A fitted model's guesses (not calculations)

Task: estimate the ML-DFT-r2SCAN result for Na2BeCr2P4S13 (Pc, no. 7).
Answer: splitting between the top valence band and the next same-spin band 0.005 eV

Task: estimate the ML-r²SCAN+U+rVV10 result for Ti2V3Hg2Pb6I24 (R-3).
Answer: splitting between the top valence band and the next same-spin band 0.036 eV